Estimated by a model fitted to DFT

Within surrogate hybrid DFT (HSE06), the O–As complex (O_{i}–As_{N}) in wurtzite gallium(III) nitride (P63mc, hexagonal) (remark: shallow levels aren't counted) is found to have a (2-/0) defect level above the top of the valence band of 2.55 eV. Within ML-hybrid DFT (HSE06), the Y–Na complex (Y_{Hf}–Na_{Zr}) in ordered Hf0.5Zr0.5O2 (Pc, monoclinic) (ordered mixed crystal) (remark: shallow levels aren't counted) is found to have a (-/0) defect level above the top of the valence band of 1.01 eV. Within ML-hybrid DFT (HSE06), the Ni–Cl complex (Ni_{i}–Cl_{O}) in bixbyite indium(III) oxide (Ia-3, cubic) (remark: shallow levels aren't counted) is found to have a (+/2+) defect level above the top of the valence band of 1.97 eV. Within ML-predicted hybrid DFT (HSE06), the Cr–Cl complex (Cr_{i}–Cl_{O}) in B4 zinc(II) oxide (remark: shallow levels aren't counted) is found to have a (3+/4+) defect level above the top of the valence band of 0.15 eV.